Estimated by a model fitted to DFT

Within estimated hybrid DFT (HSE06), a Mg–Si defect pair (Mg<sub>Si</sub>–Si<sub>C</sub>) in 4H-SiC is found to have a binding energy E<sub>b</sub> (positive if bound) for Fermi level at the conduction band minimum of -0.3 eV.
Ga on O's site next to a vacancy of O in beta-Ga2O3 [C2/m] was studied in ML-hybrid DFT (HSE06), where its binding energy E<sub>b</sub> (positive if bound) for neutral pair from neutral constituents equals 1 eV.
Within ML-predicted hybrid DFT (HSE06), Mo on Ge's site next to interstitial F in rutile GeO2 [P42/mnm] is found to have a binding energy E<sub>b</sub> (positive if bound) for Fermi level at the conduction band minimum of 0.5 eV.
An Al–H defect pair (Al<sub>Cd</sub>–H<sub>i</sub>) in zinc-blende CdTe was studied in ML-hybrid DFT (HSE06), where its binding energy E<sub>b</sub> (positive if bound) for Fermi level in the middle of the gap equals -0.21 eV.
Within ML-hybrid DFT (HSE06), a N–Zr defect pair (N<sub>O</sub>–Zr<sub>Mg</sub>) in MgO [Fm-3m, No. 225] is found to have a binding energy E<sub>b</sub> (positive if bound) for neutral pair from neutral constituents of 4.25 eV.
Within ML-estimated hybrid DFT (HSE06), a Ti–Cl defect pair (Ti<sub>In</sub>–Cl<sub>i</sub>) in bixbyite In<sub>2</sub>O<sub>3</sub> [Ia-3, No. 206] is found to have a binding energy E<sub>b</sub> (positive if bound) for Fermi level in the middle of the gap of -0.06 eV.
Within surrogate hybrid DFT (HSE06), Ge on Sn's site next to a vacancy of O in α-SnO [P4/nmm] is found to have a binding energy E<sub>b</sub> (positive if bound) for Fermi level at the conduction band minimum of 0.13 eV.
Within surrogate hybrid DFT (HSE06), N on O's site next to a vacancy of O in HfO2 [Pca21] is found to have a binding energy E<sub>b</sub> (positive if bound) for Fermi level at the host's own trapped hole's level of -1.16 eV.
An I–Mg defect pair (I<sub>As</sub>–Mg<sub>Ga</sub>) in zinc-blende GaAs [F-43m, No. 216] was studied in surrogate hybrid DFT (HSE06), where its binding energy E<sub>b</sub> (positive if bound) for (I<sub>As</sub>-Mg<sub>Ga</sub>)<sup>+</sup> formed from I<sub>As</sub><sup>2+</sup> + Mg<sub>Ga</sub><sup>-</sup> equals 0.92 eV.
A Cd–Fe defect pair (Cd<sub>B</sub>–Fe<sub>i</sub>) in cubic BAs [F-43m, No. 216] was studied in estimated hybrid DFT (HSE06), where its binding energy E<sub>b</sub> (positive if bound) for (Cd<sub>B</sub>-Fe<sub>i</sub>)<sup>+</sup> formed from Cd<sub>B</sub><sup>0</sup> + Fe<sub>i</sub><sup>+</sup> equals 1.03 eV.
Within ML-estimated hybrid DFT (HSE06), a Zr–C defect pair (Zr<sub>Si</sub>–C<sub>i</sub>) in low quartz (SiO<sub>2</sub>) is found to have a binding energy E<sub>b</sub> (positive if bound) for (Zr<sub>Si</sub>-C<sub>i</sub>)<sup>2+</sup> formed from Zr<sub>Si</sub><sup>0</sup> + C<sub>i</sub><sup>2+</sup> of 0.71 eV.
Substitutional Al adjacent to an interstitial vanadium atom in diamond cubic Si was studied in estimated hybrid DFT (HSE06), where its binding energy E<sub>b</sub> (positive if bound) for Fermi level in the middle of the gap equals 1.03 eV.
Ag on In's site next to Si on In's site in zinc-blende InP [F-43m] was studied in surrogate hybrid DFT (HSE06), where its binding energy E<sub>b</sub> (positive if bound) for (Ag<sub>In</sub>-Si<sub>In</sub>)<sup>0</sup> formed from Ag<sub>In</sub><sup>-</sup> + Si<sub>In</sub><sup>+</sup> equals 0.45 eV.
Within surrogate hybrid DFT (HSE06), Se on O's site next to interstitial H in tetragonal SrTiO3 [I4/mcm] is found to have a binding energy E<sub>b</sub> (positive if bound) for (Se<sub>O</sub>-H<sub>i</sub>)<sup>5+</sup> formed from Se<sub>O</sub><sup>4+</sup> + H<sub>i</sub><sup>+</sup> of 0.03 eV.
Within surrogate hybrid DFT (HSE06), Cu on Zr's site next to Sr on Zr's site in monoclinic ZrO2 [P21/c] is found to have a binding energy E<sub>b</sub> (positive if bound) for Fermi level at the host's own trapped hole's level of 0.6 eV.
Substitutional Se on the O site adjacent to an interstitial vanadium atom in rhombohedral AlLaO<sub>3</sub> [R-3c, No. 167] was studied in ML-predicted hybrid DFT (HSE06), where its binding energy E<sub>b</sub> (positive if bound) for (Se<sub>O</sub>-vanadium<sub>i</sub>)<sup>0</sup> formed from Se<sub>O</sub><sup>0</sup> + vanadium<sub>i</sub><sup>0</sup> equals 0.46 eV.